Machine-learning estimates, not calculations

HfO2 in Pca21, La on Hf's site next to Lu on Hf's site by estimated HSE06 → binding energy (La_Hf¹⁺ + Lu_Hf¹⁻ -> (La_Hf–Lu_Hf)⁰, > 0 is attractive) 0.71 eV
2H-aluminium nitride, manganese–sulfur defect pair (Mn_Al–S_N) by estimated HSE06 → binding energy (neutral defects, > 0 is attractive) 4.03 eV
alpha-Al2O3 in R-3c, Ca on Al's site next to interstitial vanadium (V, which isn't a vacancy) by estimated HSE06 → binding energy (neutral defects, > 0 is attractive) 6.07 eV